Machine-learning estimates, not calculations

Fm-3m HoTe(100) on P63/mmc Hf(0001) was studied in estimated r2SCAN+rVV10, where its separation work equals 2 J/m².
zircon-type HfSiO4 (101) with a cubic La (111) overlayer was studied in estimated r2SCAN+rVV10 (remark: this method failed a lab check: work of separation), where its separation work equals 1.81 J/m².
cubic ZnS (110) with a rhombohedral KLaO2 (0001) overlayer was studied in estimated r2SCAN+rVV10, where its separation work equals 0.19 J/m².
rutile IrO2 (101) with a cubic Ni3Ge (110) overlayer was studied in estimated r2SCAN+rVV10, where its separation work equals 3.2 J/m².